glassy Te69Ge16Se15 | ML-r²SCAN+D3 (remark: a learned potential made the glass) | energy of formation per atom 0.1 eV/atom